| Compound | Symmetry | System | Method | Remark | Result |
|---|---|---|---|---|---|
| CuAl on ZnS(110) | - | - | ML-r2SCAN with HSE06 band edges | this method failed a lab check | electron barrier height 1.26 eV |
| rock-salt NbN(100) contact on cubic InP(110) | - | - | ML-r2SCAN+rVV10 with HSE06 band edges | this method failed a lab check | electron barrier height 0.49 eV |
| Ga5O6N | P63mc | - | ML-r²SCAN | - | optical dielectric constant calculated with r2SCAN 3.92 |
| Cu(110) contact to 1L Bi2Se3 | - | - | ML-r2SCAN+rVV10 with HSE06 band edges | this method failed a lab check | electron barrier height -0.81 eV |
| two-layer Ti2PS2 slab | - | - | ML-r2SCAN+rVV10 | this method failed a lab check | separation energy per unit area 0.371 J m⁻² |
| hexagonal NaO(0001)/m-LaVO4(001) | - | - | ML-r2SCAN+rVV10 | this method failed a lab check | work of separation per unit area 1.04 J m⁻² |
| cubic InP(110)/tetragonal Ca2ZnN2(001) | - | - | ML-r2SCAN+rVV10 | this method failed a lab check | work of separation per unit area 0.69 J m⁻² |
| Ni3Ir on amorphous Al2O3 with 2 O/nm² between them | - | - | ML-r²SCAN | a learned potential made the glass | unrelaxed work of adhesion 1.83 J m⁻² |
| cubic Be2AlCu | #225 | (210) slab | ML-r²SCAN | - | surface energy γ 1.35 J m⁻² |
| monoclinic Sn3InRb12H2S10N2 | #7 | - | ML-r2SCAN+rVV10 | - | conduction-band effective mass 2.72 m₀ |
| monoclinic Ag4KCsTe2Se | #12 | - | ML-HSE06 with spin-orbit coupling where it matters, averaged at 300 K, over all directions | - | HSE06 mean hole effective mass mh* 0.39 m₀ |
| hexagonal Hf3InN2 | #194 | (10-10) slab | ML-r²SCAN | - | WF 3.43 eV |
| two-layer NbOCl2 slab | - | - | ML-r2SCAN+rVV10 | this method failed a lab check | separation energy per unit area 0.218 J m⁻² |
| cubic Tc3K2Se4 | #221 | - | ML-r²SCAN | - | E_form -0.68 eV/atom |
| rhombohedral HfTiN2 | #160 | (11-20) slab | ML-RPBE | - | energy of oxygen adsorption with the revised Perdew–Burke–Ernzerhof (RPBE) functional -2.22 eV |
| Pb3S2 | P6mm | - | ML-r2SCAN+rVV10 | - | E_form -0.42 eV/atom |
| triclinic Ta2EuNaO7 | #2 | - | ML-r²SCAN | - | conduction-band effective mass 23.6 m₀ |
| amorphous B68Si32 oxynitride with 50% N | - | - | ML-r²SCAN | a learned potential made the glass | low-frequency dielectric constant 4.79 |
| tetragonal Ti4Sc3HfN8 | #123 | neutral Ti vacancy, Ti-rich chemical potentials | ML-r²SCAN | - | formation enthalpy 3.30 eV |
| β-AlGaO3/β-(In0.125Ga0.875)2O3 heterojunction, strained to β-Al0.75Ga1.25O3 (010) | - | - | an ML model of a dielectric-dependent hybrid+SOC | this method failed a lab check | valence band offset (β-AlGaO3 relative to β-In0.25Ga1.75O3) -0.01 eV |
| tetragonal BiBa4Se2 | #141 | - | ML-r2SCAN+rVV10 | - | E_form -1.74 eV/atom |
| P-43m Cu3TaTe4(110) on Pm-3m BaSnO3(100), fit 3 | - | - | ML-r2SCAN+rVV10 with HSE06 band edges | - | valence band offset (Cu3TaTe4 relative to BaSnO3) 2.22 eV |
| crystalline Ta3Ni on top of a-Al2O3 | - | - | ML-r²SCAN | a learned potential made the glass; this method failed a lab check | Φm,eff 4.01 eV |
| cubic SnMnPt2 | #225 | (111) slab | ML-r²SCAN | - | WF 4.31 eV |